{"formula": "La₁₀In₁₅Pd₈Pt₁₂", "sg": "P2₁/c", "xc": "ML-r²SCAN", "bare plasma frequency ωpl [eV]": 2.5}
{"formula": "MgScHfN₃", "sg": "P3₁12", "xc": "ML-r²SCAN", "predicted energy band gap [eV]": 1.0}
{"formula": "Sc₂ReB₆", "sg": "Pbam", "xc": "ML-r²SCAN", "formation energy from the elements [eV per atom]": -0.8}
{"formula": "SrHg (110) [Pm3̄m]/Cu₃VSe₄ (110) [P4̄3m] Schottky contact", "xc": "ML-r²SCAN+rVV10 with HSE06 band edges", "remark": "this method failed a lab check", "n-type Schottky barrier height [eV]": 0.4}
{"formula": "amorphous SiO₂-Ta₂O₅ (molar ratio 98:2)", "xc": "ML-HSE06", "remark": "a learned potential made the glass", "predicted E_gap (incl. tail states) [eV]": 6.2}
{"formula": "NbWO₄F₂", "sg": "P4/mmm", "xc": "ML-r²SCAN", "elastic shear modulus [GPa]": 86}
{"formula": "HfScTi₂N₅", "sg": "Cmc2₁", "case": "(100) surface plane", "xc": "ML-r²SCAN", "surface energy [J/m^2]": 1.8}
{"formula": "AlGaAs (Al fraction 0.9375)/InGaP (In fraction 0.8125) interface (substrate: GaAs(001))", "xc": "ML-HSE06+SOC", "remark": "this method failed a lab check", "band offset VBM(Al₀.₉₃₇₅Ga₀.₀₆₂₅As) − VBM(In₀.₈₁₂₅Ga₀.₁₈₇₅P) [eV]": -0.1}
{"formula": "Nb₈CdPd₂Se₁₄", "sg": "P6̄2m", "xc": "ML-r²SCAN+rVV10", "formation energy from the elements [eV per atom]": -0.9}
{"formula": "Cu₂ZnSnTe₂Se₂", "sg": "C2", "case": "neutral vacancy on the Se sublattice, under selenium-rich conditions", "xc": "ML-r²SCAN+rVV10", "formation energy E_f [eV]": 2.1}
{"formula": "FeTe₂ (2L)", "xc": "ML-r²SCAN+rVV10", "remark": "this method failed a lab check", "W_sep [J/m^2]": 0.45}
{"formula": "ordered K₀.₅Cs₀.₅ZnAs", "sg": "P3̄m1", "case": "(101̄1) surface plane", "xc": "ML-r²SCAN+rVV10", "surface energy [J/m^2]": 0.5}
{"formula": "Bi₂GeTe₄ (0001) [R3̄m] on Ar (111) [Fm3̄m]", "xc": "ML-r²SCAN+rVV10 with HSE06 band edges", "band offset VBM(Bi₂GeTe₄) − VBM(Ar) [eV]": 5.9}
{"formula": "Li₃LaO₃", "sg": "Pm3̄m", "xc": "ML-r²SCANh", "remark": "without LO-TO splitting", "highest Γ-point phonon frequency [1/cm]": 488}
{"formula": "amorphous Ga21Sb20Se41Hf18", "xc": "ML-r²SCAN with HSE06's shift", "remark": "a learned potential made the glass; this method failed a lab check", "predicted Tauc gap [eV]": 1.3}
{"formula": "BaTb₂O₄", "sg": "Cmcm", "xc": "ML-r²SCAN", "bulk modulus B [GPa]": 123}
{"formula": "amorphous SiO₂/HfO₂ interface modified by an oxide layer of 50 at.% La and 50 at.% Sr on a cation basis", "xc": "ML-r²SCAN", "remark": "a learned potential made the glass; this method failed a lab check; the HfO2 is largely crystalline", "Vth change [V]": -0.96}
{"formula": "Ba₃V₂O₈", "sg": "R3̄m", "case": "substitutional Cl on the O site", "xc": "ML-DD-RSH-CAM", "remark": "further charges may be stable", "ε(0/+1) − Ev [eV]": 3.5}
{"formula": "MgGa₂SiN₄", "sg": "Pmn2₁", "xc": "ML-r²SCAN", "elastic shear modulus [GPa]": 112}
{"formula": "NaPrTe₂", "sg": "Fd3̄m", "case": "substitutional Mg on the Pr site", "xc": "ML-r²SCAN+rVV10 with HSE06 band edges", "remark": "further charges may be stable; 4f levels left out", "ε(-1/0) − Ev [eV]": 0.2}
{"formula": "smirnite (Bi₂O₂(TeO₃))", "case": "neutral vacancy on the O sublattice, under oxygen-rich conditions", "xc": "ML-r²SCAN+rVV10", "formation energy E_f [eV]": 2.9}
{"formula": "K₂Se₅", "sg": "P2₁2₁2₁", "xc": "ML-r²SCAN+rVV10", "average electron effective mass [m_0]": 0.9}
{"formula": "LaYO₂(O₂)", "sg": "Cm", "xc": "ML-r²SCAN0", "ε(0)": 13}
{"formula": "amorphous Ag59Zn34In7 oxide", "xc": "ML-r²SCAN+rVV10", "remark": "a learned potential made the glass", "density [g/cm³]": 6.9}